# Properties predicted by machine learning (not calculations)

At the ML-r2SCAN+rVV10 shifted to the HSE06 gap level, BiInCl$_6$ (C2, no. 5) shows a Δn(589 nm) of 0.061.

At the ML-r2SCAN level, Pr$_2$GeO$_4$Te (Pbcm, no. 57) shows a vibrational free energy F$_{vib}$ at T = 50 K of 54.1 meV/atom.